{"compound": "Zr12Co6In", "space_group": "Im-3, No. 204", "system": "(111) face", "method": "ML-DFT (r2SCAN)", "specific surface energy [J m-2]": 1.88}
{"compound": "amorphous Si0.84Zr0.16O0.58N0.947", "method": "ML-DFT (r2SCAN)", "remark": "a learned potential made the glass", "ε_s": 9.3}
{"compound": "PaTaP2", "space_group": "P63/mmc, No. 194", "system": "(20-23) face", "method": "ML-DFT (r2SCAN)", "specific surface energy [J m-2]": 1.82}
{"compound": "ordered Hf2.25Ti0.75SiC2", "space_group": "I-4m2, No. 119", "system": "neutral hafnium vacancy (V_{Hf}), Hf-rich", "method": "ML-DFT (r2SCAN)", "E_f [eV]": 5.05}